ML-DFT-r2SCAN gives the PdTe/H-terminated diamond (111) metal-semiconductor junction an interface energy of -0.41 J/m².
ML-r2SCAN+rVV10 predicts that the SnTe2Pd2(10-10) surface in P6_3/mmc has a work function of 4.71 eV.
ML-DFT-HSE06 gives Ra2ZnWO6 in Fm-3m a predicted band gap of 4.51 eV.
ML-r2SCAN+rVV10 predicts that amorphous In0.44Pb0.33Ga0.23O1.335 (remark: a learned potential made the glass) has a Young's modulus of 60 GPa.
ML-r2SCAN with HSE06 band edges predicts that the LaH2/AlN (10-10) metal-semiconductor junction (remark: this method failed a lab check) has an electron barrier of 2.31 eV.
ML-DFT-r2SCAN predicts that the Ba2CuUO6(100) surface in I4/mmm has an ionization potential of 4.87 eV.
ML-DFT-r2SCAN gives the Ca2Pd4GeSi3(112) surface in P-4m2 a surface energy of 1.05 J/m².
ML-DFT-r2SCAN predicts that MgNi5Ga2 in I4/mmm has a predicted band gap of 0.00 eV.
ML-HSE06, on the structure from r2SCAN+rVV10 gives K3Er3Mg2Br16 in P312 an electronic permittivity in HSE06 of 2.87.
ML-DFT-r2SCAN gives a neutral Ru vacancy in Ta6Mn5Ru in Immm (Ru-rich) a formation energy of 3.57 eV.
ML-r2SCANh predicts that CaAl2Te2S2 in R-3m has a static dielectric constant of 8.1.
ML-DD-r2SCANH with spin-orbit coupling predicts that YTh3Al3Te6S6 in P2_1/m has a predicted band gap of 1.84 eV.
ML-r2SCAN+rVV10 gives Cd2Hg3Bi5Sb5 in R3m a formation energy of 0.05 eV per atom.
an ML model of a dielectric-dependent hybrid + spin-orbit coupling gives PbTiO3/Ba0.5Ca0.5Zr0.25Hf0.75O3 on LaAl0.75Sc0.25O3(001) (remark: this method failed a lab check) an electron barrier from the first layer into the second of 1.96 eV.
ML-DFT-HSE06 gives a barium-on-gadolinium antisite defect (Ba_Gd) in Ba2GdSbO6 in C2/m (remark: further charges may be stable) a transition level above valence band (0/-1) of 0.68 eV.
ML-DFT-r2SCAN gives the (010) surface of Hf2VIn in Cmcm a work function of 4.55 eV.